ML-r2SCAN gives the Fe_Se + Se_Fe antisite pair in rhombohedral Fe₃Se₂ (R32, rhombohedral) (charge: 0) an E_f (close antisite pair) of 4.31 eV. ML-r2SCAN+rVV10 gives non-crystalline Si-Mg-O-N (cation ratio Si:Mg = 94:6, N/(N+O) = 0.45) (remark: a learned potential made the glass) a Young's modulus E of 150 GPa. ML-r2SCAN predicts that monoclinic LaY₂Co₄In₂ (C2/m, monoclinic) has a K_0 of 77 GPa. ML-r2SCAN predicts that trigonal K₃Zn₂GaAg₆(112̄0) surface (P3m1, trigonal) has a specific surface energy of 0.49 J m⁻². ML-r2SCAN+rVV10 gives barium(110) deposited on dimolybdenum carbide (110) (remark: this method failed a lab check) a W_sep of 2.17 J m⁻². ML-r2SCAN with HSE06 band edges predicts that the germanium(100)/tantalum nitride interface (remark: this method failed a lab check) has a barrier height Φ_Bn of 0.71 eV. ML-r2SCAN with HSE06's shift gives non-crystalline silicon zirconium oxide (Si₀.₅₇Zr₀.₄₃O₂) (remark: a learned potential made the glass; this method failed a lab check) a predicted Tauc optical gap of 5.68 eV. ML-r2SCAN predicts that the Os_Rb + Rb_Os antisite pair in tetragonal RbNaOsO₄ (I4̄, tetragonal) (charge: 0) has an E_f (close antisite pair) of 5.47 eV. ML-r2SCAN gives trigonal Ta₃TiCo₄Ni₄ (P3̄m1, trigonal) a K_0 of 221 GPa. ML-r2SCAN with HSE06 band edges gives Li on Ca's site in Ca2Sb2O7 (Imma) (in the growth that favours it most) (remark: further charges may be stable) a defect formation enthalpy with the Fermi energy at midgap of 1.14 eV. ML-HSE06 gives the (211) surface of FeHfTe (F-43m) (from the bulk band edges) an ionisation energy of 4.14 eV. ML-r2SCAN predicts that hexagonal Sr₇Zr₁₅P₂O₄₂ (P6₃, hexagonal) (remark: without LO-TO splitting) has a highest Γ-point phonon frequency of 969 cm^-1.